These calculated values have been blurred a little, so none is exact.

Next is Mn interstitial migration in zinc-blende BN (2+ charge state, unpaired electrons: 1) (remark: If the spin changes on the way, to 3 unpaired electrons, the barrier in r2SCAN could be as low as 2.72 eV; If the spin changes on the way, to 3 unpaired electrons, the barrier in HSE06 could be as low as 2.59 eV), where approximate HSE06 puts the barrier to long-range migration in three dimensions at about 3.23 eV.
For TiAl3 on 3C-SiC(001) (remark: this method failed its lab check), approximate r2SCAN with HSE06 band edges gives the p-type Schottky barrier height as 1.9 eV.
Within approximate HSE06, the charge-state transition level (+/0) under the CBM for the N-Mg pair (N<sub>B</sub>–Mg<sub>B</sub>) in h-BN comes to 3.55 eV.
We consider In0.5625Ga0.4375As0.1875P0.75Sb0.0625/In0.3125Al0.3125Ga0.375As on GaAs(110), for which the approximate HSE06 + SOC electron barrier from In<sub>0.5625</sub>Ga<sub>0.4375</sub>As<sub>0.1875</sub>P<sub>0.75</sub>Sb<sub>0.0625</sub> into In<sub>0.3125</sub>Al<sub>0.3125</sub>Ga<sub>0.375</sub>As is 0.2 eV.
